Machine-learning estimates, not calculations

- wurtzite ZnO, In_Zn-F_i pair: ML-HSE06 (remark: shallow levels aren't counted) position of the +1/0 level above the VBM 0.02 eV